Machine-learning estimates for materials that may not exist (not calculations):

At the ML-r²SCAN+rVV10 level, (HfO<sub>2</sub>)<sub>0.471</sub>(SiO<sub>2</sub>)<sub>0.419</sub>(Al<sub>2</sub>O<sub>3</sub>)<sub>0.047</sub>(WO<sub>3</sub>)<sub>0.063</sub> glass (remark: a learned potential made the glass) shows a density of 5.6 g/cm³.
According to ML-r²SCAN+rVV10, (ZnO)<sub>0.67</sub>(SiO<sub>2</sub>)<sub>0.19</sub>(SnO<sub>2</sub>)<sub>0.14</sub> glass (remark: a learned potential made the glass) has a density of 5.1 g/cm³.
At the ML-r²SCAN+rVV10 level, amorphous Al95Sc5 oxynitride with 50% N (remark: a learned potential made the glass) shows a density of 3.1 g/cm³.
At the ML-r²SCAN+rVV10 level, amorphous Hf69Y16B15 oxide (remark: a learned potential made the glass) shows a density of 8.0 g/cm³.
According to ML-r²SCAN+rVV10, (TiO<sub>2</sub>)<sub>0.738</sub>(SiO<sub>2</sub>)<sub>0.236</sub>(P<sub>2</sub>O<sub>5</sub>)<sub>0.026</sub> glass (remark: a learned potential made the glass) has a density of 3.3 g/cm³.
According to ML-r²SCAN+rVV10, amorphous Mo48Mg35Al17 oxide (remark: a learned potential made the glass) has a density of 4.5 g/cm³.
According to ML-r²SCAN+rVV10, amorphous La51Cu24Pb19Si6 oxide (remark: a learned potential made the glass) has a density of 6.5 g/cm³.
At the ML-r2SCAN level, amorphous Co74B13Mo5Mg8 (remark: a learned potential made the glass) shows a density of 7.9 g/cm³.
According to ML-r²SCAN+rVV10, Si<sub>0.87</sub>Al<sub>0.13</sub>O<sub>0.87</sub>N<sub>0.71</sub> glass (remark: a learned potential made the glass) has a density of 2.8 g/cm³.
At the ML-r²SCAN+rVV10 level, (Al<sub>2</sub>O<sub>3</sub>)<sub>0.379</sub>(SiO<sub>2</sub>)<sub>0.552</sub>(BaO)<sub>0.069</sub> glass (remark: a learned potential made the glass) shows a density of 2.9 g/cm³.
According to ML-r²SCAN+rVV10, Y<sub>0.86</sub>Lu<sub>0.14</sub>O<sub>1.25</sub>N<sub>0.17</sub> glass (remark: a learned potential made the glass) has a density of 5.6 g/cm³.
According to ML-r²SCAN+rVV10, (Al<sub>2</sub>O<sub>3</sub>)<sub>0.66</sub>(Ta<sub>2</sub>O<sub>5</sub>)<sub>0.23</sub>(La<sub>2</sub>O<sub>3</sub>)<sub>0.11</sub> glass (remark: a learned potential made the glass) has a density of 5.1 g/cm³.
At the ML-r²SCAN+rVV10 level, amorphous La62Ba27Si11 oxynitride with 29% N (remark: a learned potential made the glass) shows a density of 5.7 g/cm³.
At the ML-r²SCAN+rVV10 level, La<sub>0.61</sub>B<sub>0.39</sub>O<sub>0.6</sub>N<sub>0.6</sub> glass (remark: a learned potential made the glass) shows a density of 5.5 g/cm³.
According to ML-r²SCAN+rVV10, amorphous Al43La27Zn16B14 oxide (remark: a learned potential made the glass) has a density of 4.4 g/cm³.
According to ML-r²SCAN+rVV10, amorphous Ti66In18La16 oxide (remark: a learned potential made the glass) has a density of 4.9 g/cm³.
At the ML-r²SCAN+rVV10 level, amorphous Hf91Nd9 oxynitride with 19% N (remark: a learned potential made the glass) shows a density of 9.5 g/cm³.
At the ML-r²SCAN+rVV10 level, amorphous La17Ag16Te67 (remark: a learned potential made the glass) shows a density of 6.4 g/cm³.
According to ML-r²SCAN+rVV10, amorphous Co80Zr20 oxide (remark: a learned potential made the glass) has a density of 5.6 g/cm³.
At the ML-r2SCAN level, glassy Fe<sub>60</sub>Ti<sub>23</sub>B<sub>17</sub> (at.%) (remark: a learned potential made the glass) shows a density of 6.5 g/cm³.
According to ML-r2SCAN, glassy Fe<sub>57</sub>W<sub>22</sub>Bi<sub>11</sub>B<sub>10</sub> (at.%) (remark: a learned potential made the glass) has a density of 11.0 g/cm³.
According to ML-r²SCAN+rVV10, (La<sub>2</sub>O<sub>3</sub>)<sub>0.5</sub>(Ta<sub>2</sub>O<sub>5</sub>)<sub>0.387</sub>(ZrO<sub>2</sub>)<sub>0.113</sub> glass (remark: a learned potential made the glass) has a density of 7.1 g/cm³.
At the ML-r²SCAN+rVV10 level, Ge<sub>10</sub>Sb<sub>21</sub>Se<sub>65</sub>S<sub>4</sub> glass (at.%) (remark: a learned potential made the glass) shows a density of 4.7 g/cm³.
At the ML-r²SCAN+rVV10 level, (Ga<sub>2</sub>O<sub>3</sub>)<sub>0.6</sub>(Ta<sub>2</sub>O<sub>5</sub>)<sub>0.218</sub>(SnO<sub>2</sub>)<sub>0.182</sub> glass (remark: a learned potential made the glass) shows a density of 6.2 g/cm³.